Surrogate-model predictions

According to ML-predicted r2SCAN+rVV10, ZrC(001) covered by CuPd(110) (remark: this method has passed no lab check, and failed one on pairs that react) has a work of separation (WoS) of 2.81 J/m². According to ML-predicted r2SCAN+rVV10, YGe₃(010)/Y₂BiO₂(001) has a work of interfacial separation of 3.15 J/m².